InAc2O2 in No. 139 by ML-r²SCAN+rVV10 → bulk modulus 54 GPa
In4P3Te in I-42m by ML-r²SCAN+rVV10 → bulk modulus 55 GPa
Sn2Hg3Sr3 in No. 63 by ML-r2SCAN meta-GGA → bulk modulus 38.6 GPa
Zn6La2P in No. 166 by ML-r2SCAN meta-GGA → bulk modulus 75 GPa
SnIn2CdO6 in No. 146 by ML-r2SCAN meta-GGA → bulk modulus 164 GPa
MgBaSbBr in No. 129 by ML-r²SCAN+rVV10 → bulk modulus 32.2 GPa
Fe9Sc2Th in No. 191 by ML-r2SCAN meta-GGA → bulk modulus 122 GPa
Zn2Mg3O7 in No. 36 by ML-r²SCAN+U → bulk modulus 141 GPa
Hf2BiSr3O9 in No. 164 by ML-r2SCAN meta-GGA → bulk modulus 150 GPa
Al3Zr3NiTe2 in P-62m by ML-r2SCAN meta-GGA → bulk modulus 104 GPa
Ba5Sb2O2 in No. 12 by ML-r2SCAN meta-GGA → bulk modulus 31.8 GPa
InGa6Mn in No. 12 by ML-r2SCAN meta-GGA → bulk modulus 57 GPa